Surrogate-model predictions

compound  space group  case  functional  result
3C-SiC  -  Cr in interstitial configuration, q = +3  ML-predicted r2SCAN  migration energy 2.88 eV
ZrO2  P21/c  +2 state of Se_O + V_O complex, monoclinic  estimated HSE06  hopping barrier for long-range diffusion 2.58 eV